Estimates from a network trained on simulations (not simulated directly):

With an ML model of a dielectric-dependent hybrid+SOC, we obtain for the potassium niobate/lead metastannate interface on a (001) La0.5Y0.5ScO3 substrate (remark: this method failed a lab check) a valence band discontinuity ΔEv (positive if higher in the first layer) of -0.4 eV.
With an ML model of a dielectric-dependent hybrid+SOC, we obtain for the yttrium scandate/La0.5Y0.5Al0.25Lu0.75O3 interface on a (001) SrTiO3 substrate (remark: this method failed a lab check) a valence band discontinuity ΔEv (positive if higher in the first layer) of -0.4 eV.
Calculations on the KTa0.75Nb0.25O3/calcium zirconate interface on a (001) LSAT substrate with an ML model of a dielectric-dependent hybrid+SOC (remark: this method failed a lab check) yield a valence band discontinuity ΔEv (positive if higher in the first layer) of 0.1 eV.
Calculations on the K0.5Ag0.5NbO3/LaAl0.75In0.25O3 interface on a (001) LaAl0.25Sc0.75O3 substrate with an ML model of a dielectric-dependent hybrid+SOC (remark: this method failed a lab check) yield a valence band discontinuity ΔEv (positive if higher in the first layer) of 0.5 eV.